Approximate values from a learned model for materials that may not exist (not first-principles results).

Calculations on RhPt2Ga2 (P-3m1) with ML-DFT (r2SCAN) yield a shear modulus of 58 GPa.
Calculations on IrMg18Pd3Rh2 (#139) with ML-DFT (r2SCAN) yield a shear modulus of 34.0 GPa.
With ML-DFT (r2SCAN), we obtain for Al4Cu3LiTi21 (#129) a shear modulus of 55 GPa.
With ML-r2SCAN+D4, we obtain for CuScGaF7 (P-1) a shear modulus of 19.6 GPa.
Calculations on Ir4Nb4P2S27 (#11) with ML-r2SCAN+rVV10 yield a shear modulus of 17.2 GPa.
Calculations on NaMg21Si7Ir28Pb3 (Pmmm) with ML-DFT (r2SCAN) yield a shear modulus of 89 GPa.
With ML-r2SCAN+rVV10, we obtain for (BF3)(PF3) (P213) a shear modulus of 3.78 GPa.
With ML-DFT (r2SCAN), we obtain for MgPbPd (#187) a shear modulus of 20.4 GPa.
With ML-DFT (r2SCAN), we obtain for FePPtSr2Tl7 (#155) a shear modulus of 12.2 GPa.
With ML-DFT (r2SCAN), we obtain for Ca2Rh2Zn3 (#12) a shear modulus of 30.6 GPa.
Calculations on GeO6Sb2 (#1) with ML-r2SCAN+rVV10 yield a shear modulus of 63 GPa.
With ML-DFT (r2SCAN), we obtain for Cu8Fe3MnO12 (#164) a shear modulus of 39.8 GPa.
With ML-DFT (r2SCAN), we obtain for Al5Ni2Ta (#139) a shear modulus of 99 GPa.
With ML-DFT (r2SCAN), we obtain for Cr8CuFe2NiO16 (#160) a shear modulus of 68 GPa.
Calculations on FeGe22SbO48 (Cmm2) with ML-DFT (r2SCAN) yield a shear modulus of 141 GPa.
With ML-DFT (PBEsol), we obtain for ordered Sc7Hf0.5Ti0.5 (#38) a shear modulus of 32.2 GPa.
With ML-DFT (r2SCAN), we obtain for Ba2Cr2LaO7 (#139) a shear modulus of 77 GPa.
With ML-MS2, we obtain for Ba4Hf5Mo3S16V6 (#160) a shear modulus of 57 GPa.
Calculations on B3O13SbSi3 (#146) with ML-DFT (r2SCAN) yield a shear modulus of 42.5 GPa.
Calculations on Cu16MgY2 (#160) with ML-DFT (r2SCAN) yield a shear modulus of 45.3 GPa.
Calculations on Ga2In8NiZn4 (#12) with ML-DFT (r2SCAN) yield a shear modulus of 16.4 GPa.
With ML-r2SCAN+rVV10, we obtain for In4GaAs5 (I-4) a shear modulus of 31.5 GPa.
With ML-r2SCAN+rVV10, we obtain for ordered NaSn0.75Ge0.25P (#1) a shear modulus of 17.6 GPa.
With ML-r2SCAN+rVV10, we obtain for As3GeNa2RbS9 (#121) a shear modulus of 8.5 GPa.